A fitted model's guesses for known or invented materials (not first-principles results).

Calculations on CaSeSrTe in P4/nmm, #129 with ML-r2SCAN+rVV10 yield a magnetic moment of 0.000 μB per atom.
Calculations on YInAs2 in I-42d with ML-HSE06+D3 yield a volume of 27.7 Å³ per atom.